Surrogate-model predictions

Pm-3n W(100) on Fm-3m TiC(100) by ML-estimated r2SCAN+rVV10 => work of separation (WoS) 4.2 J/m²
cubic MgAu(100)/CaF2-type nickel disilicide (110) by ML-estimated r2SCAN+rVV10 => work of separation (WoS) 2.03 J/m²